Predictions of a model fitted to DFT for real and hypothetical materials (not first-principles results):

Formula	Space group	Functional	Result
Ca8MgZn12Ga3Ge16	R-3m, #166	ML-r2SCAN	abs. cross section per particle volume (small sphere in water, 700–1350 nm) 5.26 μm²/μm³
TiHf9S20	C2/m, #12	ML-r2SCAN	total infrared intensity 16853 km/mol
Cd0.4375Zn0.5625Se–InP heterointerface (substrate: Zn0.25Cd0.75Se(001))	-	ML-HSE06 with spin–orbit coupling	estimated bandgap of the second layer 1.26 eV
YIn(BO3)2	R-3, #148	ML-r2SCAN+U shifted to the HSE06 gap	maximum theoretical PV efficiency for a 0.5-micrometer-thick absorber (direct absorption only) 0.0 %